Estimated by a model fitted to DFT

Calculations on a dititanium oxide (01-11)/PrSF(001) junction with ML-r2SCAN+rVV10 (remark: this method failed a lab check: work of separation) yield a separation work of 1.72 J/m^2.
With ML-r2SCAN+rVV10, we obtain for a dihafnium sulfide (0001)/thallium fluoride (100) junction (remark: this method failed a lab check: work of separation) a separation work of 0.88 J/m^2.
Calculations on P-6m2 MoP(10-11) on Fddd Sc2Te3(001) with ML-r2SCAN+rVV10 (remark: this method failed a lab check: work of separation) yield a separation work of 1.5 J/m^2.
Calculations on a calcium bromide (100)/barium hexafluorosilicate (11-20) junction with ML-r2SCAN+rVV10 yield a separation work of 0.39 J/m^2.